compound, space group, system, theory, remark, formation energy with the Fermi level at midgap [eV]
Ag5AlS4, P-421m, "N substitutional on S (N_S), in the growth that favours it most", ML-r²SCAN+rVV10 with HSE06 band edges, further charges may be stable, 3.42
Sr2O(HfN2), R-3m, "interstitial H atom (H_i), in the growth that favours it most", ML-r²SCAN with HSE06 band edges, further charges may be stable, 0.33
KPaS3, R-3, "Dy substitutional on K (Dy_K), in the growth that favours it most", ML-r²SCAN+rVV10 with HSE06 band edges, further charges may be stable, -0.06
YMgAlS4, Imma, "Si on Al's site, in the growth that favours it most", ML-r²SCAN+rVV10 with HSE06 band edges, further charges may be stable, 0.05
HgCd3Te4, P-43m, "Te-on-Cd antisite (Te_Cd), in the growth that favours it most", ML-r²SCAN with HSE06 band edges, further charges may be stable, 1.45
Mg2CaS3, Fdd2, "S-on-Ca antisite (S_Ca), in the growth that favours it most", ML-r²SCAN with HSE06 band edges, further charges may be stable, 1.86
RbLi4F5, I41/a, "Ba on Rb's site, in the growth that favours it most", ML-r²SCAN with HSE06 band edges, further charges may be stable, -1.53
indium orthoniobate, P-1, "In interstitial (In_i), in the growth that favours it most", ML-r²SCAN with HSE06 band edges, further charges may be stable, 0.72